Surrogate-model predictions

TbHg(100)/AlN(11-20); ML-r²SCAN+rVV10 (remark: this method failed a lab check: work of separation); work of separation W_sep: 2.85 J m-2